Learned estimates of DFT results for possibly hypothetical materials.

Within ML-r2SCAN+rVV10 shifted to the HSE06 gap, CsLiSe (No. 129) is found to have an index of refraction at 589 nm of 2.13.